Machine-learning estimates, not calculations

Formula  Space group  Case  Theory  Result
CuAu-I ordered InGaAs2  -  In monovacancy and Hf occupying one Ga site on neighbouring sites, an ordered alloy  surrogate HSE06  binding energy of the pair in charge state 0 0.52 eV
bixbyite In2O3  -  Ba on In's site next to a vacancy of O  estimated HSE06  binding energy (attraction positive) for Ba_In(0) + v_O(+2) → Ba_In–v_O(+2) 0.9 eV
Hf0.5Zr0.5O2 in hafnia's polar orthorhombic form, with Hf and Zr in alternate (001) planes  -  Ga_Zr substitutional defect next to La on the Zr sublattice  ML-estimated HSE06  defect-pair binding energy for Ga_Zr(+1) + La_Zr(+1) → Ga_Zr–La_Zr(+2) 1.1 eV
rutile SnO2  -  first-neighbour pair formed by the Hf_Sn substitutional defect and a single Sb atom replacing Sn  ML-predicted HSE06  binding energy for Hf_Sn(0) + Sb_Sn(+1) → Hf_Sn–Sb_Sn(+1) 0.07 eV
diamond cubic Si  -  complex of palladium in place of one silicon atom and a N_i interstitial  surrogate HSE06  binding energy of the pair in charge state 0 1.4 eV
4H-SiC  -  substitutional Ge on the Si sublattice paired with an extra, interstitial Be atom  ML-HSE06  pair binding energy for a Fermi level at mid-gap 0.14 eV
2H-AlN  -  nearest-neighbor pair of an extra, interstitial Ni atom and Zr in place of one Al atom  ML-HSE06  complex binding energy, Zr_Al(+1) + Ni_i(+2) → Zr_Al–Ni_i(+3) -1.19 eV
cubic BN  -  Cl_i-K_i complex  ML-HSE06  binding energy (positive if they attract) (Fermi level at the valence band's top) -0.3 eV
HfO2  Pca21  Li interstitial beside substitutional P on the Hf sublattice  ML-HSE06  binding energy for P_Hf(-3) + Li_i(+1) → P_Hf–Li_i(-2) 1.59 eV
zircon-type ZrSiO4  -  interstitial Be atom with a single Sc atom replacing Si as its nearest neighbour  surrogate HSE06  energy released by the reaction Sc_Si(-1) + Be_i(+2) → Sc_Si–Be_i(+1) 1.18 eV
hexagonal La2O3  P-3m1  Sr on La's site next to interstitial Ni  ML-HSE06  binding energy of the pair in charge state 0 0.38 eV
wurtzite BeO  -  Br at a site normally held by O and As substituting for Be on neighbouring sites  ML-HSE06  pair binding energy (As_Be(-3) + Br_O(-1) → As_Be–Br_O(-4)) 1.35 eV
α-quartz SiO2  -  Ga on Si's site next to Y on Si's site  estimated HSE06  fixed-charge binding energy (q = -2) -1.15 eV
Ge-I  -  F-on-Ge substitution in the first coordination shell of N on the Ge sublattice  surrogate HSE06  binding energy (positive if they attract) (F_Ge(+1) + N_Ge(-1) → F_Ge–N_Ge(0)) 2.49 eV
2H-MoS2  -  first-neighbour pair formed by one Na atom in place of a host Mo atom and a single W atom replacing Mo  ML-predicted HSE06  binding energy with the Fermi level at the conduction band's bottom -0.05 eV
B3 AlAs  -  single Li interstitial paired with one F atom in an interstitial position at nearest-neighbour distance  estimated HSE06  pair binding energy (F_i(-1) + Li_i(+1) → F_i–Li_i(0)) 0.66 eV
tetragonal SrTiO3  I4/mcm  nearest-neighbor pair of a Mn_i interstitial and Mo in place of one Sr atom  ML-estimated HSE06  binding energy of the neutral pair 1.06 eV
cuprite Cu2O  -  I on O's site next to N on O's site  ML-HSE06  pair binding energy (I_O(+1) + N_O(0) → I_O–N_O(+1)) 0.32 eV
β-Si3N4  -  Al_Si-Se_N pair  ML-HSE06  binding energy of the pair in charge state 0 0.78 eV
crystalline InGaZnO4, with Ga and Zn ordered in rows  -  1NN complex of substitutional Na on the In site with the Sn_Zn substitutional defect  estimated HSE06  binding energy (positive if they attract) (Na_In(-2) + Sn_Zn(+2) → Na_In–Sn_Zn(0)) 1.33 eV
HfSiO4  I41/amd  nearest-neighbour pair of an extra H atom between lattice sites and a single Cl atom replacing O  surrogate HSE06  binding energy with pair and constituents neutral 4.03 eV
wurtzite ZnO  -  Co at an interstitial site as a nearest neighbour of one Cl atom in place of a host O atom  ML-estimated HSE06  energy gain upon Cl_O(+1) + Co_i(+1) → Cl_O–Co_i(+2) -0.64 eV
wurtzite GaN  -  Na_i defect with one N atom in an interstitial position as its nearest neighbour  ML-HSE06  defect-pair binding energy for N_i(0) + Na_i(+1) → N_i–Na_i(+1) 0.44 eV
fluorite CaF2  -  complex of a nitrogen atom occupying a fluorine site and a F_i interstitial  ML-HSE06  binding energy (positive if they attract) (N_F(+1) + F_i(-1) → N_F–F_i(0)) 2 eV
rhombohedral LaAlO3  -  Ni interstitial directly beside As substituting for La  estimated HSE06  energy gain upon As_La(-1) + Ni_i(0) → As_La–Ni_i(-1) 1.96 eV
monoclinic ZrO2  -  complex of the O vacancy and one Cu atom in an interstitial position at nearest-neighbour separation  ML-estimated HSE06  binding energy for v_O(+2) + Cu_i(+1) → v_O–Cu_i(+3) 0.26 eV
rutile GeO2  -  F_i-N_i pair  ML-HSE06  charge-neutral pair binding energy 2.17 eV
zinc-blende SiGe  -  I_Si-Mn_i complex, an ordered alloy  estimated HSE06  stabilization energy of the pair in I_Si(0) + Mn_i(0) → I_Si–Mn_i(0) 0.96 eV
sapphire (Al2O3)  -  nearest-neighbor pair of a N_i interstitial and a P atom occupying an Al site  surrogate HSE06  binding energy (positive if they attract) (P_Al(+2) + N_i(0) → P_Al–N_i(+2)) 0.56 eV
cubic diamond (C)  -  Ge on C's site next to Nb on C's site  ML-predicted HSE06  binding energy associated with Ge_C(0) + Nb_C(+1) → Ge_C–Nb_C(+1) -1.22 eV
anatase TiO2  -  O monovacancy with S on the O sublattice as its nearest neighbour  ML-HSE06  charge-neutral pair binding energy 0.28 eV
zinc-blende InP  -  one Ti atom in place of a host In atom as a nearest neighbour of the O interstitial  ML-estimated HSE06  binding energy of the 0 complex 0.35 eV